La4NiRh2C5 (C2/m, No. 12)
functional: ML-r2SCAN
heat of formation: -0.4 eV atom⁻¹

RbCeF5 (P21/c, No. 14)
functional: ML-r2SCAN
effective mass (holes): 14 m_e

Ca4Ta2O9 (P21/c), N on O's site, in the growth that favours it most
functional: ML-r²SCAN with HSE06 band edges
remark: further charges may be stable
formation energy with the Fermi level at midgap: 1.5 eV

Ba4AlGa3Si8Ni4(001) (P2/m, No. 10)
functional: ML-r2SCAN
specific surface energy: 0.7 J m⁻²

BaPt2Sn (P63/mmc), (10-14) surface
functional: ML-r²SCAN+rVV10
work function φ: 3.5 eV

amorphous Ga72Ge16B12 oxide
functional: ML-r²SCAN+rVV10
remark: a learned potential made the glass
formation energy relative to the pure elements: -2.0 eV atom⁻¹

In3Te (Pm-3n, No. 223)
functional: ML-r2SCAN
shear modulus: 8 GPa

La3Al2O7(316) (I4/mmm, No. 139)
functional: ML-r2SCAN
specific surface energy: 1.2 J m⁻²